Estimates for ideal, clean interfaces

With surrogate r2SCAN+rVV10, we obtain for Ti5Si4(001) deposited on CaBr2(010) (remark: this method failed a lab check: work of separation) a work of separation of 0.92 J/m². With surrogate r2SCAN+rVV10, we obtain for ZrSi(001) deposited on AuZn(110) a work of separation of 2.57 J/m². Calculations on LaNi2(111) deposited on TbMg(111) with surrogate r2SCAN+rVV10 yield a work of separation of 2.68 J/m². With surrogate r2SCAN+rVV10, we obtain for Pt(100) deposited on Ru5Si3(010) a work of separation of 4.47 J/m². With surrogate r2SCAN+rVV10, we obtain for NbIr(100) deposited on Mo2N(001) a work of separation of 4.02 J/m². With surrogate r2SCAN+rVV10, we obtain for TiRe(111) deposited on RbAgO(110) (remark: this method failed a lab check: work of separation) a work of separation of 1.86 J/m². Calculations on BaMoO3(111) deposited on Ag(110) with surrogate r2SCAN+rVV10 yield a work of separation of 1.82 J/m². Calculations on I4/mmm In(110) on Cmcm InBr(010) with surrogate r2SCAN+rVV10 (remark: this method failed a lab check: work of separation) yield a work of separation of 0.44 J/m².